Approximate values from a learned model for materials that may not exist (not first-principles results)

ML-r²SCAN+rVV10 predicts that Im-3m Ra(110) on Fm-3m Cu(100), fit 2 (remark: this method failed a lab check) has a work of separation of 1.58 J/m².
ML-r²SCAN+rVV10 predicts that Ti5Se4(110) (I4/m) covered by CsAu(110) (Pm-3m) (remark: this method failed a lab check) has a work of separation of 0.63 J/m².
ML-r²SCAN+rVV10 gives CdS(100) (F-43m) covered by Sn2S3(101) (Pnma), coincidence cell 2 (remark: this method failed a lab check) a work of separation of 0.38 J/m².
ML-r²SCAN+rVV10 predicts that ScNiSb(110) (F-43m) covered by MoSi2(110) (I4/mmm) (remark: this method failed a lab check) has a work of separation of 2.80 J/m².
ML-r²SCAN+rVV10 gives Hf3AlN(010) (Cmcm) covered by IrF3(0001) (R-3c), coincidence cell 2 (remark: this method failed a lab check) a work of separation of 6.09 J/m².
ML-r²SCAN+rVV10 predicts that Cu3Al(001) (Pmmn) covered by TaP(001) (I41md) (remark: this method failed a lab check) has a work of separation of 4.02 J/m².
ML-r²SCAN+rVV10 predicts that BaBr2(001) (Pnma) covered by Ta5B6(010) (Cmmm) (remark: this method failed a lab check) has a work of separation of 0.69 J/m².
ML-r²SCAN+rVV10 predicts that BeTe(110) (F-43m) covered by GeAsSe(001) (Pnna) (remark: this method failed a lab check) has a work of separation of 0.18 J/m².
ML-r²SCAN+rVV10 predicts that MgGeAs2(110) (I-42d) covered by BaTiO3(11-20) (R3m) (remark: this method failed a lab check) has a work of separation of 1.26 J/m².
ML-r²SCAN+rVV10 predicts that ZnTe(110) (F-43m) covered by NbIr(110) (P4/mmm) (remark: this method failed a lab check) has a work of separation of 2.06 J/m².
ML-r²SCAN+rVV10 gives CuInTe2(001) (I-42d) covered by FeB(210) (Pnma), coincidence cell 3 (remark: this method failed a lab check) a work of separation of 1.35 J/m².
ML-r²SCAN+rVV10 gives AlInP2(100) (P-4m2) [zincblende (110)] covered by ZnO(0001)B (P63mc) (remark: this method failed a lab check) a work of separation of 1.81 J/m².
ML-r²SCAN+rVV10 gives MgPSe3(0001) (R-3) covered by Ba3V2O8(0001) (R-3m) (remark: this method failed a lab check) a work of separation of 0.27 J/m².
ML-r²SCAN+rVV10 gives La4Ti3O12(10-14) (R-3) covered by PtCoO2(0001) (R-3m) (remark: this method failed a lab check) a work of separation of 2.32 J/m².
ML-r²SCAN+rVV10 predicts that CuAlO2(11-20) (R-3m) covered by Ta(110) (Im-3m), coincidence cell 3 (remark: this method failed a lab check) has a work of separation of 2.32 J/m².
ML-r²SCAN+rVV10 gives P-3m1 MgO2H2(0001) on I41/a SrMoO4(112) (remark: this method failed a lab check) a work of separation of 0.45 J/m².